These calculated values have been blurred a little, so none is exact

{"compound": "silicon (Si)", "system": "defect pair of substitutional Sn and a Cl interstitial defect", "method": "approximate DFT-HSE06", "pair binding energy for (Sn_Si-Clᵢ)× formed from Sn_Si× + Clᵢ× (energy released on pairing) [eV]": 0.15}
{"compound": "monoclinic HfO2", "space_group": "P21/c", "system": "Lu on Hf's site next to interstitial Li", "method": "approximate DFT-HSE06", "pair binding energy for (Lu_Hf-Liᵢ)• formed from Lu_Hf× + Liᵢ• (energy released on pairing) [eV]": 0.18}
{"compound": "4H-silicon carbide", "system": "defect pair of a S substitutional on C and a C vacancy defect", "method": "approximate DFT-HSE06", "pair binding energy for neutral defects (energy released on pairing) [eV]": 3.15}